Y3Au4Ga7 (123) (Immm) / an ML model of the study of adsorption in HSE06 (starting from r2SCAN's structures) / adsorption energy of H by HSE06: -0.27 eV
Ba3Pt2Zn (Pnma) / ML-r2SCAN / shear modulus: 12.4 GPa
La6RuNiIr2 (R3) / ML-r2SCAN / predicted band gap: 0.00 eV
Pb0.5Sr0.5HfO3/BiLuO3 heterojunction on a (001) LaIn0.25Y0.75O3 substrate / an ML model of a dielectric-dependent hybrid+SOC (remark: this method failed a lab check) / hole barrier from the first layer into the second: -0.23 eV
Pr6N3S4Br (Pnma) / ML-r2SCAN / static dielectric constant: 19.0
Sc4Hf3O12 (P-1) / ML-r2SCAN (remark: without LO-TO splitting) / highest zone-center phonon: 754 cm-1
amorphous SiO2/HfO2 with an oxide layer of 50% Al and 50% Ho / ML-r2SCAN (remark: a learned potential made the glass; this method failed a lab check; the HfO2 is largely crystalline) / threshold shift: -0.152 V
HfZrO4 (P-1), Co on Hf's site, in the growth that favours it most / ML-r2SCAN with HSE06 band edges (remark: further charges may be stable) / formation energy with Fermi level in mid gap: 1.23 eV
RuTa/a-SiO2 / ML-r2SCAN (remark: a learned potential made the glass) / unrelaxed work of separation: 1.72 J/m²
ordered RaNa0.75Li0.25GaN2 (P21) / ML-r2SCAN / electron effective mass: 0.256 m_e
platinum (Pt) (Fm-3m), dilute Cu impurity / ML-r2SCAN / heat of solution from its element: -0.45 eV
KIrSi3 (Pna21) / ML-r2SCAN / formation energy: -0.26 eV/atom
SmZrF7 (P21), temperature: 300 / ML-r2SCAN+rVV10 / mean lattice thermal conductivity with one isotope of each element at 300 K by the Boltzmann equation in r2SCAN: 0.96 W/(m K)
YCrB4-type HoAlB4 / ML-r2SCAN / plasma frequency: 4.11 eV
Mn5Nb7Al10Mo (Pmma) / ML-r2SCAN / predicted band gap: 0.00 eV
Sr2Y2O5 (001) (P4/mmm) / ML-r2SCAN / surface energy: 0.67 J/m2